Estimated by a model fitted to DFT

compound, symmetry, case, theory, result
wurtzite GaN, P63mc, B on Ga's site next to interstitial C, estimated HSE, binding energy (positive if they attract) (between neutral defects) 1.73 eV
cubic yttrium oxide, #206, (Ga_O–O_i) defect complex, surrogate HSE, binding energy (positive if they attract) (Fermi level at the conduction band's bottom) -0.05 eV